Estimated by a model fitted to DFT

formula, method, remark, work of separation per unit area [J/m²]
Cu3Al(001) [Pmmn]/BiVO4(11-1) [C2/c] interface, ML-predicted r2SCAN+rVV10, this method failed a lab check: work of separation, 1.14